# Approximate values from a learned model for real and hypothetical materials (not simulated directly)

ML-DFT-r2SCAN predicts that Ga5Cu6Au [P-4m2] has a cohesive energy Ec including the spin-orbit interaction of 3.44 eV atom⁻¹.
ML-DFT-r2SCAN predicts that Al5In5Si2Pt6 [P-42m] has a cohesive energy Ec including the spin-orbit interaction of 4.50 eV atom⁻¹.